Estimated by a model fitted to DFT

crystal & symmetry & case & functional & remark & result \\
\hline
cuprite Cu2O & - & 1NN complex of Sn substituting for Cu with the Li_i defect & ML-predicted HSE06 & shallow levels aren't counted & (+2/+1) level measured from the valence band maximum 0.89 eV \\
diamond-cubic Ge & Fd-3m & Cr_i interstitial next to a F_i interstitial & ML-estimated HSE06 & - & binding energy (positive if they attract) (Fermi level at the conduction band's bottom) 0.64 eV \\
ZnS & F-43m & Sn hopping via vacancies, zinc-blende, on Zn's site, paired with a vacancy of Zn, charge 0 & ML-predicted r2SCAN & - & migration energy 1.61 eV \\
tetragonal SrTiO3 & - & C on the O sublattice and B substituting for Ti side by side & ML-predicted HSE06 & - & pair binding energy (B_Ti(-1) + C_O(+2) → B_Ti–C_O(+1)) 1.75 eV \\